These calculated values have been blurred a little, so none is exact

baddeleyite (zirconium dioxide), defect pair of interstitial O and interstitial O
functional: approximate HSE06
remark: O_i–O_i(0) is lower with its parts further apart
donor level (+/0) above E$_{v}$: 1.53 eV

4H-silicon carbide [P6$_{3}$mc, No. 186], defect pair of an As atom occupying a Si lattice site and a F atom occupying a C lattice site
functional: approximate HSE06
E$_{bind}$ (As$_\text{Si}^{•}$ + F$_\text{C}^{×}$ → (As$_\text{Si}$–F$_\text{C}$)$^{•}$, positive means attraction): 1.71 eV

m-hafnia, defect pair of a Sn atom occupying a Hf lattice site and a Sr atom occupying a Hf lattice site
functional: approximate HSE06
remark: the host may rearrange around Sn_Hf–Sr_Hf(0); the host may rearrange around Sr_Hf(0)
E$_{bind}$ (neutral pair from neutral constituents, positive means attraction): -0.04 eV